Learned estimates of DFT results for known or invented materials

When U2PaCo4Ge5 (Pmm2, orthorhombic) is calculated with ML-r2SCAN, the hyperbolic bandwidth is 0.00 eV.
When NiIr2Br9 (P321) is calculated with ML-r²SCAN+U, the spin polarization at the Fermi level is 95 %.
We ran ML-r2SCAN on Hf5LuC4 (C2/m, monoclinic) and found that its N(EF) with SOC is 0.41 per eV per atom.
We ran ML-r2SCAN on TiCuZn11 (C2/m, monoclinic) and found that its interband ε2 at 2 eV is 25.
We ran ML-r²SCAN shifted to the HSE06 gap on Hg2WO3(SeO3) (I4mm) and found that its ideal solar cell efficiency η (thickness L = 0.5 μm, direct absorption) is 0 %.
When Li2AgMoCl8 (P-1) is calculated with ML-r²SCAN+rVV10, the m*_DOS,h is 4 m_e.
We ran ML-r2SCAN on HfNiPtPd (Pmmm, orthorhombic) and found that its lowest principal unscreened plasma frequency is 2.5 eV.
When AgPd2S3 (P-3m1, trigonal) is calculated with ML-r2SCAN, the frequency of the strongest IR mode is 296 cm⁻¹.